Machine-learning estimates, not calculations

formula & symmetry & case & theory & remark & result \\
\hline
diamond cubic Si & Fd-3m & Na on Si's site next to interstitial vanadium (V, which isn't a vacancy) & estimated DFT-HSE06 & shallow levels aren't counted & transition level above valence band (0/-1) 1.06 eV \\
alpha-Al2O3 & R-3c & In on Al's site next to interstitial vanadium (V, which isn't a vacancy) & ML-DFT-HSE06 & shallow levels aren't counted & transition level above valence band (+1/0) 5.94 eV \\
zinc-blende indium phosphide & F$\bar{4}$3m, no. 216 & complex formed by a Be dopant on an In site and a Ca dopant on an In site & ML-DFT-HSE06 & shallow levels aren't counted & transition level above valence band (0/-2) 0.24 eV \\
4H-silicon carbide & - & complex formed by a Mg dopant on a Si site and a Re dopant on a Si site & ML-predicted DFT-HSE06 & shallow levels aren't counted & transition level above valence band (+1/0) 1.12 eV \\
2H-molybdenum disulfide & P6$_{3}$/mmc, no. 194 & complex formed by an I dopant on a S site and a S monovacancy & surrogate DFT-HSE06 & shallow levels aren't counted & transition level above valence band (+1/0) 0.35 eV \\
monoclinic hafnium oxide & - & complex formed by a Mg dopant on a Hf site and a Se dopant on an O site & surrogate DFT-HSE06 & shallow levels aren't counted & transition level above valence band (+2/0) 2.1 eV \\
monoclinic zirconia & - & complex formed by a Fe dopant on a Zr site and an O monovacancy & ML-predicted DFT-HSE06 & shallow levels aren't counted & transition level above valence band (0/-1) 4.3 eV \\
cubic Y2O3 & Ia-3 & C on O's site next to Ga on Y's site & ML-predicted DFT-HSE06 & shallow levels aren't counted & transition level above valence band (+6/+4) 1.94 eV \\
alpha-gallium nitride & - & complex formed by an As dopant on a Ga site and interstitial Cl & ML-DFT-HSE06 & shallow levels aren't counted & transition level above valence band (+1/0) 2.58 eV \\
alpha-quartz SiO2 & P3221 & B on Si's site next to Li on Si's site & estimated DFT-HSE06 & shallow levels aren't counted & transition level above valence band (0/-1) 2.4 eV \\
hexagonal boron nitride & - & complex formed by a Hf dopant on a B site and a La dopant on a B site & ML-predicted DFT-HSE06 & shallow levels aren't counted & transition level above valence band (+1/0) 3.86 eV \\
HZO & Pc, no. 7 & complex formed by a Mn dopant on a Hf site and a Na dopant on a Hf site, ordered alloy phase & ML-predicted DFT-HSE06 & shallow levels aren't counted & transition level above valence band (+2/+1) 0.58 eV \\